# Surrogate-model predictions for real and hypothetical materials

Within ML-DFT-r2SCAN, the (1-10) surface of Nb5(VO4)4 (space group P-1) is found to have an E_vac − E_VBM of 4.0 eV.
the Rb2LiBiO3(101) surface (space group Pnma) was studied in ML-DFT-r2SCAN, where its E_vac − E_VBM equals 3.8 eV.
Within ML-DFT-r2SCAN, the (110) surface of Pb2PtS4 (space group P42/mbc) is found to have an E_vac − E_VBM of 4.6 eV.
Within ML-r²SCAN+rVV10, the (100) surface of TiCSe2O2 (space group I-42d) is found to have an E_vac − E_VBM of 6.0 eV.
Within ML-DFT-r2SCAN, the ScGaAs2(112) surface (space group P-4m2) is found to have an E_vac − E_VBM of 5.0 eV.
the Li5WO5(10-2) surface (space group C2/m) was studied in ML-r²SCAN+U, where its E_vac − E_VBM equals 3.0 eV.
The (110) surface of NiSb2O6 (space group P42/mnm) was studied in ML-r²SCAN+rVV10, where its E_vac − E_VBM equals 7.2 eV.
Within ML-DFT-r2SCAN, the KScO2(111) surface (space group P4/nmm) is found to have an E_vac − E_VBM of 4.0 eV.